# Neural-network predictions for materials that may not exist (not simulated directly)

[ML-r2SCAN+rVV10 with HSE06 band edges] Ru(0001) on MgF2(100) (rutile structure): electron barrier = 3.03 eV